Machine-learning estimates, not calculations

## Zr (0001) on a Na3P (10-10) substrate
surrogate r²SCAN+rVV10 results
remark: this method failed a lab check: work of separation
ideal work of separation (W_sep): 1.2 J m-2

## P6/mmm NdGa2(0001) on R-3 BiI3(0001)
surrogate r²SCAN+rVV10 results
remark: this method failed a lab check: work of separation
ideal work of separation (W_sep): 1.5 J m-2

## InF3 (10-14) on a CaCO3 (10-14) substrate
surrogate r²SCAN+rVV10 results
ideal work of separation (W_sep): 1.7 J m-2

## Pd (111) deposited on Si-terminated Ti3SiC2 (0001)
surrogate r²SCAN+rVV10 results
remark: this method has passed no lab check, and failed one on pairs that react
separation work: 4.7 J m-2

## Nb2GaC (0001) on a Mo (111) substrate
surrogate r²SCAN+rVV10 results
ideal work of separation (W_sep): 4.1 J m-2

## Nb3Au (111) on a SrZn2P2 (0001) substrate
surrogate r²SCAN+rVV10 results
remark: this method failed a lab check: work of separation
ideal work of separation (W_sep): 2.9 J m-2

## Th (111) on a NbRu (101) substrate
surrogate r²SCAN+rVV10 results
ideal work of separation (W_sep): 3.4 J m-2

## LiBr (110) on a MgGeP2 (100) substrate
surrogate r²SCAN+rVV10 results
ideal work of separation (W_sep): 0.6 J m-2

## HfRu (110) on a Cu3Ge (100) substrate
surrogate r²SCAN+rVV10 results
ideal work of separation (W_sep): 3.6 J m-2

## CuGaTe2 (110) on a CsBr (110) substrate
surrogate r²SCAN+rVV10 results
ideal work of separation (W_sep): 0.2 J m-2

## SrHg (100) on an YPd3 (110) substrate
surrogate r²SCAN+rVV10 results
ideal work of separation (W_sep): 2.8 J m-2

## PtTe (0001) on an InS (010) substrate
surrogate r²SCAN+rVV10 results
remark: this method failed a lab check: work of separation
ideal work of separation (W_sep): 0.4 J m-2